RbAc2SbO6 (Pnma, no. 62) was studied in ML-r2SCAN, where its r2SCAN-calculated ε_inf equals 3.7.
Within ML-HSE06, YBi3O6 (Ia-3) is found to have an optical dielectric constant of 4.9.
Within ML-r2SCAN, MgAlSbSe (Pca21, no. 29) is found to have a r2SCAN-calculated ε_inf of 6.6.
Within ML-HSE06, NdCoB5O10 (P21/c, no. 14) is found to have an optical dielectric constant of 3.1.
lithium europium ruthenium oxide (LiEu2RuO6) (P21/c, no. 14) was studied in ML-r2SCAN, where its optical dielectric constant equals 6.8.
bismuth tantalum oxide (Bi3TaO7) (Cmm2, no. 35) was studied in ML-r2SCAN, where its r2SCAN-calculated ε_inf equals 5.8.
LiReO2Cl4 (P-421m) was studied in ML-HSE06, where its optical dielectric constant equals 3.1.
Within ML-HSE06, CuAl2Ge2O7F2 (Pnma, no. 62) is found to have an optical dielectric constant of 2.9.
Within ML-r2SCAN, copper mercury aluminum telluride (CuHgAlTe3) (Cm, no. 8) is found to have a r2SCAN-calculated ε_inf of 11.
Ba4WN4Br2 (I4/mcm, no. 140) was studied in ML-r²SCAN and r²SCAN+rVV10, where its optical dielectric constant equals 4.5.
Within ML-HSE06, Ac3(BO3)Se3 (P-1, no. 2) is found to have an optical dielectric constant of 5.2.
Within ML-HSE06, Sr3LiRhO6 (R-3c) is found to have an optical dielectric constant of 5.4.